Estimates from a network trained on simulations for possibly hypothetical materials (not calculations).

According to ML-r2SCAN+rVV10, Y₅Bi₄As [I4/mmm] has a plasma frequency of 1.81 eV.
According to ML-DFT-r2SCAN, the (10-2) facet of GaVO₂(SeO₄)·H₂O [P2₁/c] has a VBM depth below vacuum of 7.21 eV.
At the ML-r2SCAN+rVV10 with HSE06 band edges level, Nb on Si's site in Ag2BeSiTe2Se2 [C2] (remark: further charges may be stable) shows a (0/+1) level relative to the valence band maximum of 0.58 eV.
According to ML-GW (G0W0@r2SCAN), LaTa₃O₉ [P2₁/m] has a predicted electronic band gap of 5.04 eV.
According to ML-DFT-HSE06, aluminum substituting for magnesium in ordered MgTe₀.₅Se₀.₅ [P3m1] (remark: further charges may be stable) has a (0/+1) level relative to the valence band maximum of 2.64 eV.
At the ML-DFT-r2SCAN level, Co₅OsPt₄ [P4/mmm] shows a ΔEf of -0.03 eV per atom.
At the ML-DFT-r2SCAN level, Ca₇InN₄ [Pbam] shows a room-temperature resistivity of 55 uOhm cm.
According to ML-DFT-r2SCAN, AlZn₃GaCu₂Te₃Se₄ [P1] has a r2SCAN high-frequency relative permittivity of 8.2.